Estimates from a network trained on simulations

Within ML-r2SCAN, C and Cr on each other's sites in Cr16SiC4 (C2/m) (charge: 0) is found to have an energy cost of swapping two nearby atoms of 3.90 eV.

Within ML-r2SCAN, a pair of N_K and K_N antisite defects in K2NHS2O7 (P21/c, no. 14) (charge: 0) is found to have an energy cost of swapping two nearby atoms of 4.50 eV.

Sr and Np on each other's sites in Sr4NpN5 (I4) (charge: 0) was studied in ML-r2SCAN, where its energy cost of swapping two nearby atoms equals 3.31 eV.

A pair of Ga_Al and Al_Ga antisite defects in intermetallic TiAl7VGa21 (I4/mmm, no. 139) (charge: 0) was studied in ML-r2SCAN, where its energy cost of swapping two nearby atoms equals -0.07 eV.

Si and Pt on each other's sites in Sc4Pt7Si6 (Im-3m) (charge: 0) was studied in ML-r2SCAN, where its energy cost of swapping two nearby atoms equals 1.85 eV.

Within ML-r²SCAN+rVV10, a pair of Bi_Sb and Sb_Bi antisite defects in BiSb3S6 (P21/m, no. 11) (charge: 0) is found to have an energy cost of swapping two nearby atoms of 0.00 eV.

Ga and Ir on each other's sites in Ag3Mg3IrGa2 (P-62m) (charge: 0) was studied in ML-r2SCAN, where its energy cost of swapping two nearby atoms equals 0.72 eV.

Within ML-r2SCAN, a pair of Mg_As and As_Mg antisite defects in Mg2As2O7 (P-1, no. 2) (charge: 0) is found to have an energy cost of swapping two nearby atoms of 3.91 eV.

Within ML-r2SCAN, Ir and Nb on each other's sites in Nb3Ru2Ir (Cmmm) (charge: 0) is found to have an energy cost of swapping two nearby atoms of 0.57 eV.

A pair of Tl_Pd and Pd_Tl antisite defects in intermetallic Pd2Tl3 (P-3m1, no. 164) (charge: 0) was studied in ML-r2SCAN, where its energy cost of swapping two nearby atoms equals 1.46 eV.

Within ML-r²SCAN+U, a pair of Ca_Mn and Mn_Ca antisite defects in calcium manganese oxide CaMn2O4 (Cmcm, no. 63) (charge: 0) is found to have an energy cost of swapping two nearby atoms of 2.01 eV.

O and N on each other's sites in Na5WO4N (Cmc21) (charge: 0) was studied in ML-r2SCAN, where its energy cost of swapping two nearby atoms equals 1.19 eV.

Within ML-r2SCAN, a pair of Lu_Ti and Ti_Lu antisite defects in lutetium titanium oxide Lu2TiO5 (Pnma, no. 62) (charge: 0) is found to have an energy cost of swapping two nearby atoms of 2.75 eV.

A pair of Y_In and In_Y antisite defects in intermetallic ThYIn (P63/mmc, no. 194) (charge: 0) was studied in ML-r2SCAN, where its energy cost of swapping two nearby atoms equals 1.38 eV.

Within ML-r2SCAN, a pair of Ge_Zr and Zr_Ge antisite defects in zirconium germanide Zr2Ge (I4/mmm, no. 139) (charge: 0) is found to have an energy cost of swapping two nearby atoms of 3.89 eV.

Within ML-r²SCAN+rVV10, a pair of K_Mn and Mn_K antisite defects in potassium manganese arsenide KMnAs (P4/nmm, no. 129) (charge: 0) is found to have an energy cost of swapping two nearby atoms of 2.87 eV.

Within ML-r²SCAN+U, a pair of Co_Sn and Sn_Co antisite defects in barium cobalt tin oxide Ba2CoSn2O7 (P-421m, no. 113) (charge: 0) is found to have an energy cost of swapping two nearby atoms of 1.16 eV.

Within ML-r2SCAN, a pair of Ca_P and P_Ca antisite defects in Ca6Sb3P (P21/c, no. 14) (charge: 0) is found to have an energy cost of swapping two nearby atoms of 4.53 eV.

Within ML-r2SCAN, a pair of Ir_Sc and Sc_Ir antisite defects in Sc4P4IrPd3 (Pnma, no. 62) (charge: 0) is found to have an energy cost of swapping two nearby atoms of 2.78 eV.

A pair of Ge_Fe and Fe_Ge antisite defects in L12 Fe3Ge (charge: 0) was studied in ML-r2SCAN, where its energy cost of swapping two nearby atoms equals 1.65 eV.

Within ML-r2SCAN, a pair of Ga_Ba and Ba_Ga antisite defects in intermetallic Ba5In4Ga (P4/mmm, no. 123) (charge: 0) is found to have an energy cost of swapping two nearby atoms of 1.85 eV.

Within ML-r2SCAN, Sn and Zn on each other's sites in YZnSn (P63/mmc) (charge: 0) is found to have an energy cost of swapping two nearby atoms of 1.33 eV.

Within ML-r2SCAN, a pair of Ag_Al and Al_Ag antisite defects in silver aluminum sulfide AgAlS2 (Pna21, no. 33) (charge: 0) is found to have an energy cost of swapping two nearby atoms of 1.95 eV.

Within ML-r2SCAN, a pair of Cu_Rh and Rh_Cu antisite defects in copper rhodium phosphide CuRhP (P4/nmm, no. 129) (charge: 0) is found to have an energy cost of swapping two nearby atoms of 0.70 eV.